Machine-learning estimates, not calculations

Formula	Theory	Remark	Work of separation [J m-2]
cubic Cu3NbS4 (100)/orthorhombic FeP2 (101) interface	ML-predicted r2SCAN+rVV10	-	1.1
cubic ErMg (110)/tetragonal Ba2OTe (001) interface	ML-predicted r2SCAN+rVV10	this method failed a lab check: work of separation	0.6
TiAl (101)/Sc2Si2O7 (110)	ML-predicted r2SCAN+rVV10	this method failed a lab check: a work of adhesion's change between two substrates	1.3
Bi (0001)/LaOCl (001)	ML-predicted r2SCAN+rVV10	this method failed a lab check: a work of adhesion's change between two substrates	0.3
Pbcn W2C(010) on Pm-3m YPd3(111)	ML-predicted r2SCAN+rVV10	-	3.9
orthorhombic Zr3AlN (001)/tetragonal SrGa4 (101) interface	ML-predicted r2SCAN+rVV10	-	2.6
cubic LiZn (100)/tetragonal NbTe4 (100) interface	ML-predicted r2SCAN+rVV10	-	1.3
Pnma BaCl2(001) on Pnma Ca2Si(001)	ML-predicted r2SCAN+rVV10	-	1
cubic C (110)/cubic TiPtSn (110) interface	ML-predicted r2SCAN+rVV10	-	3.8
tetragonal Pt3Ge (211)/hexagonal LaZn5 (0001) interface	ML-predicted r2SCAN+rVV10	-	3.5
P-6m2 LiPd(0001) on R-3c AlF3(10-14)	ML-predicted r2SCAN+rVV10	this method failed a lab check: work of separation	1.4
cubic Pt (100)/cubic AgBr (110) interface	ML-predicted r2SCAN+rVV10	this method failed a lab check: work of separation	1.5